{"formula": "TaVRh6", "sg": "P4/mmm", "xc": "ML-r2SCAN meta-GGA", "optical reflectivity R at 550 nm [%]": 69}
{"formula": "hexagonal CaRh2Ga9", "sg": "P6/mmm", "xc": "ML-r2SCAN meta-GGA", "optical reflectivity R at 550 nm [%]": 64}
{"formula": "tetragonal Tb2Ga2Ag", "sg": "P4/mbm", "xc": "ML-r2SCAN meta-GGA", "optical reflectivity R at 550 nm [%]": 48}
{"formula": "hexagonal HfNbCAs", "sg": "P-6m2", "xc": "ML-r2SCAN meta-GGA", "optical reflectivity R at 550 nm [%]": 48}